{"compound": "junction between InAs0.75P0.25 and AlP (substrate: Ge(110))", "method": "ML-HSE06 with spin–orbit coupling", "remark": "this method failed a lab check", "valence band offset Ev(InAs0.75P0.25) − Ev(AlP) [eV]": 1.2}
{"compound": "La2BiSe3", "space_group": "P-4m2", "system": "(110) slab", "method": "ML-r2SCAN+rVV10", "surface energy σ [J m-2]": 0.7}